Surrogate-model predictions

film of Ag2F(01-11) [P-3m1] on OsSb2(010) [Pnnm]; estimated r2SCAN+rVV10 (remark: this method failed a lab check: work of separation); ideal work of separation 1.11 J/m^2
film of Ta2AlC(0001) [P6_3/mmc] on Sr3P2O8(0001) [R-3m]; estimated r2SCAN+rVV10 (remark: this method failed a lab check: work of separation); ideal work of separation 0.53 J/m^2
film of FePt(001) [P4/mmm] on Tm(10-11) [P6_3/mmc]; estimated r2SCAN+rVV10; ideal work of separation 4.19 J/m^2
film of Ba2MgWO6(100) [Fm-3m] on GaP(110) [F-43m]; estimated r2SCAN+rVV10; ideal work of separation 0.82 J/m^2
film of Ni3Se2(11-20) [R32] on InGaP2(001) [P-4m2] [zincblende (100)]; estimated r2SCAN+rVV10 (remark: this method failed a lab check: work of separation); ideal work of separation 2.36 J/m^2
film of Cu15Si4(110) [I-43d] on LaZn(110) [Pm-3m]; estimated r2SCAN+rVV10; ideal work of separation 2.75 J/m^2
film of FeNi3(110) [Pm-3m] on Mg2V2O7(010) [P-1]; estimated r2SCAN+rVV10 (remark: this method failed a lab check: work of separation); ideal work of separation 1.64 J/m^2
interface between Ag(001) and B-terminated ScB2(11−21); estimated r2SCAN+rVV10 (remark: this method has passed no lab check, and failed one on pairs that react); ideal work of separation 2.22 J/m^2
film of YNi2(100) [Fd-3m] on YB4(001) [P4/mbm]; estimated r2SCAN+rVV10; ideal work of separation 4.69 J/m^2
film of LaGa2(10-12) [P6/mmm] on InP(110) [F-43m]; estimated r2SCAN+rVV10 (remark: this method failed a lab check: work of separation); ideal work of separation 1.76 J/m^2
P213 CoSi(111) on P6/mmm TiB2(0001); estimated r2SCAN+rVV10; ideal work of separation 5.63 J/m^2
film of CuInSe2(101) [I-42d] on ScTaO4(010) [P2/c]; estimated r2SCAN+rVV10; ideal work of separation 0.47 J/m^2